Machine-learning estimates for materials that may not exist (not simulated directly).

Calculations on monoclinic BiS<sub>2</sub> (10-1) on tetragonal CuInS<sub>2</sub> (101) with ML-r2SCAN+rVV10 (remark: this method failed a lab check) yield an interface separation energy of 0.8 J/m^2.